According to ML-r²SCAN+rVV10, amorphous lead tungsten oxide (Pb0.59W0.41O1.82) (remark: a learned potential made the glass) has a mass density of 7.57 g/cm3.
According to ML-r²SCAN+rVV10, amorphous La19Ge22Te38Se21 (remark: a learned potential made the glass) has a mass density of 5.51 g/cm3.
According to ML-r²SCAN+rVV10, amorphous Hf74Al19Zr7 oxynitride with 45% N (remark: a learned potential made the glass) has a mass density of 8.73 g/cm3.
According to ML-r²SCAN+rVV10, a-S-Si-Ge (31 at.% Si and 22 at.% Ge, balance S) (remark: a learned potential made the glass) has a mass density of 2.59 g/cm3.
According to ML-r²SCAN+rVV10, amorphous Y61Al35Mo4 oxide (remark: a learned potential made the glass) has a mass density of 4.64 g/cm3.
At the ML-r²SCAN+rVV10 level, a-Ge-As-Ta-Se (30 at.% As, 28 at.% Ta and 5 at.% Se, balance Ge) (remark: a learned potential made the glass) shows a mass density of 8.41 g/cm3.
At the ML-r²SCAN+rVV10 level, a-Te-S-Ge-Se (28 at.% S, 19 at.% Ge and 10 at.% Se, balance Te) (remark: a learned potential made the glass) shows a mass density of 4.43 g/cm3.
At the ML-DFT-r2SCAN level, amorphous Ti-Co-Y alloy (27 at.% Co and 19 at.% Y, balance Ti) (remark: a learned potential made the glass) shows a mass density of 5.43 g/cm3.
According to ML-r²SCAN+rVV10, amorphous In42Sn31Zn21Al6 oxide (remark: a learned potential made the glass) has a mass density of 6.42 g/cm3.
According to ML-r²SCAN+rVV10, amorphous Ni56Nb38Zr6 oxynitride with 52% N (remark: a learned potential made the glass) has a mass density of 5.63 g/cm3.
According to ML-r²SCAN+rVV10, a-In-Sc-Se-As (32 at.% Sc, 18 at.% Se and 11 at.% As, balance In) (remark: a learned potential made the glass) has a mass density of 5.46 g/cm3.
According to ML-r²SCAN+rVV10, amorphous Mo74Hf26 oxide (remark: a learned potential made the glass) has a mass density of 5.46 g/cm3.